# Predictions of a model fitted to DFT for known or invented materials

ML-r²SCAN+rVV10 run on Hg3AsSe4I (2L) (remark: this method failed a lab check) finished: work of adhesion = 0.314 J m⁻²
ML-DFT (r2SCAN) run on In7 Ir3 (P6_3mc) finished: B_0 = 106 GPa
ML-hybrid DFT (HSE06) run on Er2IF·H2O (P21) finished: high-frequency dielectric constant = 4.13
an ML model of a dielectric-dependent hybrid+SOC run on YGa0.25Lu0.75O3/NaSbO3 on SrTiO3(001) (remark: this method failed a lab check) finished: E_c(second layer) - E_c(first layer) = -3.80 eV
ML-hybrid DFT (HSE06) run on F13 N3 O12 Pu4 V3 (P2_1) finished: high-frequency dielectric constant = 2.97
ML-DFT (r2SCAN) run on Ge1 Nb1 Ni1 Y1 (P2_1/m) finished: heat of formation = -0.58 eV/atom
ML-DFT (r2SCAN) run on Ge2 Sb1 Sr5 (I4/mcm) finished: heat of formation = -0.88 eV/atom
ML-DFT (r2SCAN) run on amorphous SiO2/HfO2 with a mixed-oxide dipole layer (75% Li, 25% Al) (remark: a learned potential made the glass; this method failed a lab check; the HfO2 is largely crystalline) finished: change in threshold voltage = -0.674 V